Calculated results with some random noise added

1. corundum (alumina), silicon–lanthanum defect pair (Si(Al)–La(Al)): approximate HSE06 binding energy (> 0 is attractive) for (La(Al)–Si(Al)) (q = +3) from La(Al) (q = +2) + Si(Al) (q = +1) -0.54 eV
2. HfO2 (space group Pca21), Si on Hf's site next to Ta on Hf's site: approximate HSE06 (remark: some electrons of Si_Hf–Ta_Hf(-6) may be the host's own; Si_Hf–Ta_Hf(-6) may not be converged; some electrons of Si_Hf–Ta_Hf(-7) may be the host's own; Si_Hf–Ta_Hf(-7) may not be converged; the host may rearrange around Si_Hf–Ta_Hf(-6)) transition level (-6/-7) above Ev 5.96 eV
3. 3C-silicon carbide (space group F-43m, No. 216), aluminum–aluminum defect pair (Al(Si)–Al(Si)): approximate HSE06 (remark: Al_Si(0) may not be converged) binding energy (> 0 is attractive) for (Al(Si)–Al(Si)) (q = 0) from Al(Si) (q = 0) + Al(Si) (q = 0) 0.06 eV
4. wurtzite GaN (space group P63mc), Be on Ga's site next to Ca on Ga's site: approximate HSE06 (remark: the host may rearrange around Be_Ga–Ca_Ga(+1)) donor level (+1/0) below Ec 2.57 eV